Sb2Ca3 (space group R-3m), neutral V_Ca defect by ML-r²SCAN+rVV10 → net moment change per monovacancy (ΔM_vac) 0.01 μB
Fe6YAs4 (space group P-6m2) by ML-r²SCAN → imaginary part of the interband dielectric function at 0.5 eV 56
ordered Ba0.25Sr0.75F2 (space group Pm-3m), S_F defect, Δμ at the growth limit of lowest defect ΔHf by ML-r²SCAN with HSE06 band edges (remark: further charges may be stable) → formation energy E_f of the defect with charge -1 for a Fermi level at the top of the valence band 8.0 eV
GaSc4YSr3N8 (space group P1), at a temperature of 300 K by ML-r²SCAN → upper cut-off frequency enclosing 90% of the integrated spectral thermal conductivity κ(ω) 235 cm-1
Pd6Mn6Y (space group P6/mmm), neutral V_Y defect, yttrium-rich environment by ML-r²SCAN → unrelaxed E_form 3.8 eV
CuSiSeO6 (space group R-3) by ML-r²SCAN+U → energy advantage of parallel spin alignment over the best alternative arrangement -5 meV per magnetic atom
BiZnMn (space group P21/m) by ML-r²SCAN → energy advantage of parallel spin alignment over the best alternative arrangement -40 meV per magnetic atom
Sr2CoP2Ir (space group Pmmn) by ML-r²SCAN → T_vis of a 10 nm film 40 %
C22H28Br2N4O2AuS2 (space group P-1) by ML-r²SCAN+rVV10 → VB1–VB2 splitting 0.22 eV
Ga4ZnGe3Te7As6 (space group I-4) by ML-HSE06 → predicted minimum direct energy gap 1.1 eV
Ba2ZrBe3Sn4 (space group P-4m2) by ML-r²SCAN → energy of formation including the spin-orbit interaction -0.3 eV per atom
MgPdF6 (space group P-1) by ML-r²SCAN → elastic constant C13 32 GPa
SiO2 (001) [I-42d]/rhombohedral NaN3 (01-12) junction by ML-r²SCAN+rVV10 → shortest nearest-neighbor distance across the interface 1.8 angstrom
Tl2Zr24O51 (space group Pmm2) by ML-r²SCAN shifted to the HSE06 gap → E_onset (direct absorption, α = 10/μm) 4.8 eV
In4SrBa8N (space group I4/m) by ML-r²SCAN → E_coh 2.8 eV per atom
cubic HfC (100)/tetragonal CdZnTe2 (001) [zincblende (100)] junction by ML-r²SCAN+rVV10 → shortest nearest-neighbor distance across the interface 2.0 angstrom
CdMg2S3 (space group P-3m1) by ML-HSE06 → predicted smallest direct gap including spin–orbit coupling (SOC) 3.3 eV
Y5In3SiPd (space group P-6m2) by ML-r²SCAN → fraction of incident sunlight absorbed by an opaque specimen 45 %
Zr2P2S (space group P63/mmc) by ML-r²SCAN → hole DOS mass mdh 0.8 m0
C14H10Br2Se (space group C2/c) by ML-r²SCAN+rVV10 → energy distance from the lowest conduction band to the next 0.0 eV
SnScKTe3 (space group P21/m) by ML-r²SCAN shifted to the HSE06 gap with spin–orbit coupling → long-wavelength birefringence 0.7
4H SiC (0001)A/hexagonal InN (0001)A junction by ML-r²SCAN+rVV10 → shortest nearest-neighbor distance across the interface 1.7 angstrom
hexagonal Pd2Si (0001) contact on orthorhombic Ca2SnO4 (010) by ML-r²SCAN+rVV10 with HSE06 band edges (remark: this method failed a lab check) → p-type barrier height 3.1 eV
Ti9Hg2Se4 (space group P-3c1) by ML-r²SCAN → reflectance at a wavelength of 450 nm 49 %
ZnInFeO4 (space group R3m), interstitial O, in the growth that favours it most by ML-r²SCAN with HSE06 band edges (remark: further charges may be stable) → formation energy E_f of the defect with charge +2 for a Fermi level at the top of the valence band 1.7 eV
Mg3BPS7 (102) (space group Pnma) by ML-r²SCAN+rVV10 → offset of occupied surface levels above the VB edge 0.9 eV
Cu8Ag2Al (space group C2/m) by ML-r²SCAN → bare Drude plasma energy 8.0 eV
Ir5In15Al5Y2La3 (space group Pmma) by ML-r²SCAN → Re(ε) at 633 nm 4
ordered LaIn0.5Ga2Al1.5 (space group P-4m2) by ML-r²SCAN → smallest intraband plasma frequency 3.2 eV
Pd4Sn3Ga2 (space group P-3m1) by ML-r²SCAN → imaginary part of the interband dielectric function at 0.5 eV 70
Ag2SrSe2 (space group I4/mmm) by ML-r²SCAN shifted to the HSE06 gap → ideal solar cell efficiency for a 0.5 μm thick absorber with direct absorption only 30 %
Pd8TiSb2 (space group Immm) by ML-r²SCAN → bare Drude plasma energy 3.1 eV